Machine-learning estimates, not calculations

* diamond cubic Si, interstitial Fe next to interstitial Ni: ML-predicted HSE06 defect-pair binding energy for Fe_i(0) + Ni_i(0) → Fe_i–Ni_i(0) 0.18 eV
* monoclinic HfO2 in P21/c, complex of a V_Hf vacancy and a V_Hf vacancy: ML-predicted HSE06 energy lowering upon pairing, v_Hf(0) + v_Hf(0) → v_Hf–v_Hf(0) 1.13 eV
* 3C-SiC, nearest-neighbour pair of a single Fe interstitial and the S_C substitutional defect: ML-HSE06 binding energy (positive if they attract) (S_C(+2) + Fe_i(+1) → S_C–Fe_i(+3)) -1.28 eV
* β-Ga2O3, Zn on Ga's site next to interstitial Co: ML-estimated HSE06 binding energy (positive if they attract) (Zn_Ga(-1) + Co_i(+1) → Zn_Ga–Co_i(0)) 0.68 eV
* α-Al2O3, tungsten atom occupying an aluminum site beside carbon substituting for aluminum: ML-HSE06 defect-pair binding energy for C_Al(-3) + W_Al(-1) → C_Al–W_Al(-4) 2.35 eV
* rutile (TiO2), one C atom in an interstitial position as a nearest neighbour of C on the O sublattice: ML-predicted HSE06 reaction energy gain for C_O(+4) + C_i(+2) → C_O–C_i(+6) 0.89 eV
* diamond, Pd_C substitution paired with ruthenium replacing a carbon atom: ML-HSE06 energy lowering upon pairing, Pd_C(0) + Ru_C(+1) → Pd_C–Ru_C(+1) 4.1 eV
* α-quartz SiO2, Be on Si's site next to Mg on Si's site: estimated HSE06 charge-conserving binding energy for Be_Si(-1) + Mg_Si(-2) → Be_Si–Mg_Si(-3) -0.77 eV
* rutile GeO2, Br on O's site next to Ca on Ge's site: ML-HSE06 fixed-charge binding energy (q = +3) 1.55 eV
* c-In2O3, nearest-neighbor pair of an O vacancy and a Se atom occupying an O site: ML-HSE06 binding energy, neutral complex from neutral partners 0.52 eV
* wurtzite GaN in P63mc, single Ca atom replacing Ga directly beside substitutional C on the Ga site: ML-predicted HSE06 binding energy (positive if they attract) (C_Ga(+1) + Ca_Ga(-1) → C_Ga–Ca_Ga(0)) 1.17 eV
* monoclinic ZrO2, nitrogen interstitial beside carbon substituting for oxygen: ML-HSE06 stabilization energy of the pair in C_O(+4) + N_i(+1) → C_O–N_i(+5) 2.85 eV
* ZrSiO4 in I41/amd, Ti on the Zr sublattice and Li substituting for Si on neighbouring sites: ML-predicted HSE06 binding energy in the neutral charge state 0.7 eV
* HfZrO4 in Pc, nearest-neighbor pair of Zn at a Hf site and a Ti_Zr substitution, an ordered alloy: surrogate HSE06 binding energy (attraction positive) for Ti_Zr(0) + Zn_Hf(-1) → Ti_Zr–Zn_Hf(-1) 0.28 eV